- Cr(110) on top of MoN(101̄0) (δ-MoN structure): ML-r2SCAN+rVV10 (remark: this method failed a lab check) work of separation 3.72 J/m²
- RuAl(110) on top of MoO₂(010) (tugarinovite structure): ML-r2SCAN+rVV10 (remark: this method failed a lab check) work of separation 2.11 J/m²
- AgMg(110) on top of PtSi(210) (MnP structure): ML-r2SCAN+rVV10 (remark: this method failed a lab check) work of separation 2.20 J/m²
- Re(0001) on top of TiSi(110) (FeB structure): ML-r2SCAN+rVV10 (remark: this method failed a lab check) work of separation 4.03 J/m²
- Pb(111) on top of YB-ended YB₂(112̄1) (aluminium diboride structure): ML-r2SCAN+rVV10 (remark: this method failed a lab check) work of separation 1.52 J/m²
- Bi(0001) on Si3N4(0001) (β-silicon nitride structure): ML-r2SCAN+rVV10 (remark: this method failed a lab check) work of separation 0.41 J/m²
- Ir(111) on top of B-ended NbB₂(0001) (aluminium diboride structure): ML-r2SCAN+rVV10 (remark: this method failed a lab check) work of separation 4.31 J/m²
- NiAl(110) on top of OsO₂(101) (rutile structure): ML-r2SCAN+rVV10 (remark: this method failed a lab check) work of separation 2.56 J/m²
- Rh(111) on top of Ti₅Si₃(101̄0) (Mn5Si3 structure): ML-r2SCAN+rVV10 (remark: this method failed a lab check) work of separation 5.35 J/m²
- TiN(001) on top of N-ended MoN(112̄0) (δ-MoN structure): ML-r2SCAN+rVV10 (remark: this method failed a lab check) work of separation 1.53 J/m²
- Cr(110) on top of Sc₂Si₂O₇(111) (thortveitite structure): ML-r2SCAN+rVV10 (remark: this method failed a lab check) work of separation 1.67 J/m²
- Na(110) on top of ZnGa₂O₄(001) (spinel structure): ML-r2SCAN+rVV10 (remark: this method failed a lab check) work of separation 1.13 J/m²
- Pb(001) on top of Na₂O(110) (antifluorite structure): ML-r2SCAN+rVV10 (remark: this method failed a lab check) work of separation 0.70 J/m²
- Pd(001) on TaSi2(11−21) (C40 structure): ML-r2SCAN+rVV10 (remark: this method failed a lab check) work of separation 4.67 J/m²
- TiAl(101) on top of Ta-ended TaB₂(0001) (aluminium diboride structure): ML-r2SCAN+rVV10 (remark: this method failed a lab check) work of separation 4.64 J/m²
- Y(0001) on top of Ta₂C(011̄2) (anti-CdI2 structure): ML-r2SCAN+rVV10 (remark: this method failed a lab check) work of separation 3.25 J/m²
- Pt(111) on WO2(100) (tugarinovite structure): ML-r2SCAN+rVV10 (remark: this method failed a lab check) work of separation 2.09 J/m²
- Au(111) on top of BaWO₄(001) (scheelite structure): ML-r2SCAN+rVV10 (remark: this method failed a lab check) work of separation 0.47 J/m²
- CoAl(110) on top of WO₂(111) (tugarinovite structure): ML-r2SCAN+rVV10 (remark: this method failed a lab check) work of separation 2.00 J/m²
- Ni(001) on top of MgGa₂O₄(001) (spinel structure): ML-r2SCAN+rVV10 (remark: this method failed a lab check) work of separation 1.31 J/m²
- Pb(001) on NiSi(111) (MnP structure): ML-r2SCAN+rVV10 (remark: this method failed a lab check) work of separation 1.45 J/m²
- Ir(001) on top of NbN(110) (rock salt structure): ML-r2SCAN+rVV10 (remark: this method failed a lab check) work of separation 4.62 J/m²
- Pd(001) on top of LiTaO₃(101̄0) (lithium niobate structure): ML-r2SCAN+rVV10 (remark: this method failed a lab check) work of separation 1.16 J/m²
- Al₃Sc(111) on top of NiSi₂(110) (fluorite structure): ML-r2SCAN+rVV10 (remark: this method failed a lab check) work of separation 2.37 J/m²
- Nb(110) on top of YAlO₃(001) (orthorhombic perovskite structure): ML-r2SCAN+rVV10 (remark: this method failed a lab check) work of separation 2.05 J/m²
- Cu₃Au(111) on top of ScB₂(101̄1) (aluminium diboride structure): ML-r2SCAN+rVV10 (remark: this method failed a lab check) work of separation 2.89 J/m²
- Na(110) on top of TaSi₂(101̄1) (C40 structure): ML-r2SCAN+rVV10 (remark: this method failed a lab check) work of separation 1.31 J/m²
- Ce(001) on top of Pd₂Si(112̄1) (Fe2P structure): ML-r2SCAN+rVV10 (remark: this method failed a lab check) work of separation 3.11 J/m²
- Au(111) on top of B-ended VB₂(0001) (aluminium diboride structure): ML-r2SCAN+rVV10 (remark: this method failed a lab check) work of separation 2.31 J/m²
- Cr(110) on top of MoN(101̄1) (δ-MoN structure): ML-r2SCAN+rVV10 (remark: this method failed a lab check) work of separation 4.09 J/m²
- Rh(111) on top of Sr₂TiO₄(001) (K2NiF4 structure): ML-r2SCAN+rVV10 (remark: this method failed a lab check) work of separation 1.12 J/m²
- Pd(111) on top of AlN(101̄0) (wurtzite structure): ML-r2SCAN+rVV10 (remark: this method failed a lab check) work of separation 2.64 J/m²